Machine-learning estimates for known or invented materials (not calculations).

- KPd3F8 (C2/m): ML-r²SCAN electron density of states mass 11 m_e
- orthorhombic Al$_{3}$SiO$_{4}$(SeO$_{3}$)$_{2}$F (#52): ML-r²SCAN electron density of states mass 4 m_e
- monoclinic HMoO$_{2}$(AsO$_{4}$) (#4): ML-r²SCAN electron density of states mass 6 m_e
- rhombohedral KErTe$_{2}$ (#166): ML-r²SCAN+rVV10 electron density of states mass 1.3 m_e
- monoclinic MgMn$_{3}$P$_{10}$H$_{4}$S$_{4}$ (#14): ML-r²SCAN+rVV10 electron density of states mass 4 m_e
- tetragonal Cs$_{2}$SnI$_{2}$Br$_{4}$ (#139): ML-r²SCAN+rVV10 electron density of states mass 0.4 m_e
- orthorhombic K$_{4}$Pd$_{5}$Pt$_{3}$F$_{26}$ (#38): ML-r²SCAN electron density of states mass 9 m_e
- Y2CuB8O16 (Pbam): ML-r²SCAN electron density of states mass 15 m_e
- Sr4Eu2Ta2WO15 (P2/m): ML-r²SCAN electron density of states mass 9 m_e
- Sr2UCoO6 (I4/mmm): ML-r²SCAN+U electron density of states mass 22 m_e
- KGaMo2O8 (C2/c): ML-r²SCAN electron density of states mass 7 m_e
- CaVMoO6 (Cc): ML-r²SCAN+U electron density of states mass 7 m_e
- triclinic LiYV$_{2}$IO$_{8}$ (#1): ML-r²SCAN electron density of states mass 6 m_e
- monoclinic K$_{6}$Pt$_{2}$O$_{7}$ (#14): ML-r²SCAN+U electron density of states mass 17 m_e
- KBeRbCl4 (P21/m): ML-r²SCAN+rVV10 electron density of states mass 0.4 m_e
- CdCo3O(PO4)3 (P21/m): ML-r²SCAN+U electron density of states mass 10 m_e